Learned estimates of DFT results for real and hypothetical materials (not first-principles results):

BGa2Ru2Sr (No. 123) | ML-r²SCAN | resistivity × MFP, worst axis 20.0 ×10⁻¹⁶ Ω m²